Task: estimate the ML-r²SCAN+rVV10 with HSE06 band edges result for Al(111)/1L MoSSe (S side down) (remark: this method failed a lab check).
Answer: electron barrier 0.28 eV

Q: What does ML-r²SCAN+rVV10 and PBEsol+U give for GaAgTeSe (P2/m, no. 10)?
A: The static dielectric constant is 12.5.

Task: estimate the ML-HSE06 + spin-orbit coupling result for the InGaAs (In content 50%)/ZnCdS (Zn content 62.5%) interface, pseudomorphic on ZnS₀.₇₅Se₀.₂₅(110) (remark: this method failed a lab check).
Answer: electron barrier from the first layer into the second 0.35 eV

Q: What does ML-HSE06 give for CsAs₂Cl₇ (Pnma, no. 62)?
A: The predicted band gap is 4.23 eV.

Q: What does ML-r²SCAN+rVV10 give for the Cd(0001)/LiF(110) interface (remark: this method failed a lab check)?
A: The work of separation is 0.37 J/m².

Task: estimate the ML-r²SCAN+rVV10 result for Si₉H₄OF₄ (Pnma, no. 62).
Answer: hole mass 0.94 m_e

Q: What does ML-r²SCAN+rVV10 give for Ag2CdCl4 (I-42m)?
A: The predicted band gap is 2.16 eV.

Task: estimate the ML-r²SCAN+rVV10 result for amorphous Ge12S88 (remark: a learned potential made the glass).
Answer: formation energy -0.04 eV/atom